formula & space group & theory & Re(ε) at 633 nm \\
\hline
Y11Mg9Ag4 & Cmmm & ML-r2SCAN & -4.2 \\